Estimates, from a fitted model

# ML-estimated formation enthalpy [eV atom⁻¹]; ML-estimated thermal conductivity [W/mK]; ML-estimated bulk modulus [GPa]; ML-estimated highest zone-center phonon frequency [cm-1]
Ag2MnSnSe4, -0.42 0.66 45.1 246
RbS3, -0.63 1.1 13.3 506
Mn4O7, -1.92 6.1 170 736
Y2GaAsP2, -1.25 2.4 76 344
TaI5, -0.47 0.69 11.2 214
Yb2As, -1.12 1.9 53 162
V3BN, -0.92 31 265 800
cubic BaFe2 (#227), 0.21 6.3 48.8 252
LiNbH4O5, -1.80 1.3 43.0 2714
Bi2SSe2, -0.32 1.1 44.0 214
SrH4SeO6, -1.47 1.1 36.3 2451
Ca0.12Mn2.88O4, -2.08 3.8 165 663
Se3Sr2Zn, -1.79 1.3 46.9 219
P63/m EuI3, -1.51 0.9 17.5 142
Zr3Lu4Se12, -1.74 1.2 48.2 242
Al8La2S15, -1.58 1.1 48.9 510